# Surrogate-model predictions (not simulated directly)

compound & symmetry & system & theory & energy of formation [eV] \\
\hline
GaAsSe & Pbam & neutral As vacancy, As-rich & ML-r²SCAN+rVV10 & 2.18 \\